Output of a DFT surrogate for possibly hypothetical materials:

orthorhombic InWO4 (space group Cmmm), In and W on each other's sites, charge: 0 by ML-DFT (r2SCAN) -> antisite pair formation energy (nearby sites) 1.26 eV
monoclinic Sm2ZnNiO6 (space group P21/c), Zn and Sm on each other's sites, charge: 0 by ML-DFT (r2SCAN) -> antisite pair formation energy (nearby sites) 2.69 eV
tetragonal CaMnP2 (space group P4/nmm), Ca and Mn on each other's sites, charge: 0 by ML-DFT (r2SCAN) -> antisite pair formation energy (nearby sites) 2.54 eV
Sr2CaGaN3 (space group P4/mmm), Ca and Sr on each other's sites, charge: 0 by ML-DFT (r2SCAN) -> antisite pair formation energy (nearby sites) 0.02 eV
RuO2 (space group P42/mnm), Ru and O on each other's sites, charge: 0 by ML-DFT (r2SCAN) -> antisite pair formation energy (nearby sites) 8.59 eV
tetragonal Mn3Rh4Si (space group I4/mmm), Rh and Si on each other's sites, charge: 0 by ML-DFT (r2SCAN) -> antisite pair formation energy (nearby sites) 1.24 eV
Ti6O7 (space group R-3), Ti and O on each other's sites, charge: 0 by ML-DFT (r2SCAN) -> antisite pair formation energy (nearby sites) 7.58 eV
orthorhombic YMn2GeC (space group Cmcm), C and Mn on each other's sites, charge: 0 by ML-DFT (r2SCAN) -> antisite pair formation energy (nearby sites) 3.66 eV